Within ML-DFT (r2SCAN), the (11-20) facet of Sc2Ca3Si3 (#187) is found to have a workfunction of 2.56 eV.